Calculated results with some random noise added

4H-SiC [P63mc], carbon atom occupying a silicon site next to a vacancy on the silicon site; approximate HSE06 (remark: C_Si–v_Si can rearrange into a lower defect; v_Si can rearrange into a lower defect); defect-pair binding energy for C_Si(0) + v_Si(-3) → C_Si–v_Si(-3): 0.25 eV